# Predictions of a model fitted to DFT for materials that may not exist (not simulated directly)

formula  symmetry  method  remark  estimated absorption onset relative to the band gap [eV]
orthorhombic scandium tellurate  Cccm  ML-r2SCAN shifted to the HSE06 gap  -  0.78
rhombohedral BiAcO3  R3m  ML-r2SCAN shifted to the HSE06 gap with spin–orbit coupling  -  0.19
monoclinic CsYGeS3  P21/m  ML-r2SCAN+rVV10 shifted to the HSE06 gap  -  0.09
tetragonal Al2BiS4  P4/nnc  ML-r2SCAN+rVV10 shifted to the HSE06 gap  -  0.14
orthorhombic Pr2CdO4  Cmce  ML-r2SCAN+U shifted to the HSE06 gap  4f levels left out  0.72
Na3Ba2SbS6  C2/m  ML-r2SCAN shifted to the HSE06 gap  -  0.23
monoclinic Cd2Sb2P2Pb8Br2O17  P21/m  ML-r2SCAN shifted to the HSE06 gap with spin–orbit coupling  -  0.28
trigonal Ca5Sb4O15  P-3c1  ML-r2SCAN shifted to the HSE06 gap  -  0.44
tetragonal hafnium oxysulfide  P4/nmm  ML-r2SCAN shifted to the HSE06 gap  -  0.84
triclinic Rb2Ca2Cd9AsP7  P-1  ML-r2SCAN+rVV10 shifted to the HSE06 gap  -  0.13
trigonal Ga2Sn2SbAsO12  P-31c  ML-r2SCAN shifted to the HSE06 gap  -  0.40
CsAg3Te2  C2/m  ML-r2SCAN shifted to the HSE06 gap  -  0.11
triclinic RbCuBr6  P-1  ML-r2SCAN+rVV10 shifted to the HSE06 gap  -  0.08
monoclinic KCoZrS3  P21/m  ML-r2SCAN shifted to the HSE06 gap  -  0.09
monoclinic RaBaF4  C2/c  ML-r2SCAN shifted to the HSE06 gap  -  0.18
triclinic Ta9H10N9Cl6  P-1  ML-r2SCAN+rVV10 shifted to the HSE06 gap  -  0.16
TeMn(BO3)2  P-1  ML-r2SCAN+U shifted to the HSE06 gap  -  0.18
orthorhombic Cs2HfPb  Cmcm  ML-r2SCAN shifted to the HSE06 gap with spin–orbit coupling  -  0.20
cubic MgPaF6  Fm-3m  ML-r2SCAN+U shifted to the HSE06 gap  -  2.03
monoclinic Ba2CoRhO6  Cm  ML-r2SCAN+U shifted to the HSE06 gap  -  0.07
orthorhombic Rb2NaAgSe2  Ibam  ML-r2SCAN+rVV10 shifted to the HSE06 gap  -  0.09
monoclinic TbGaSe2  P21/c  ML-r2SCAN shifted to the HSE06 gap  4f levels left out  0.27
orthorhombic Ca3MnO4  Cmmm  ML-r2SCAN+U shifted to the HSE06 gap  -  0.47
cubic Ba2NdRuO6  Fm-3m  ML-r2SCAN shifted to the HSE06 gap  4f levels left out  0.80
orthorhombic Ba2GeS4  Pnma  ML-r2SCAN+rVV10 shifted to the HSE06 gap  -  0.31
WSb2O8  C2/m  ML-r2SCAN+rVV10 shifted to the HSE06 gap  -  0.61
monoclinic Al(SO4)(OH)  C2/c  ML-r2SCAN+U shifted to the HSE06 gap  -  0.92
K3SbSeS3  R3c  ML-r2SCAN+rVV10 shifted to the HSE06 gap  -  0.20
Rb2TlPaF8  I-4m2  ML-r2SCAN shifted to the HSE06 gap  -  0.09
HgH33C18S2NO23  I-4  ML-r2SCAN+rVV10 shifted to the HSE06 gap  -  0.10
C12H15Cl2O4P  P21  ML-r2SCAN+rVV10 shifted to the HSE06 gap  -  0.04
SrTi4(PO4)6  P-1  ML-r2SCAN shifted to the HSE06 gap  -  0.04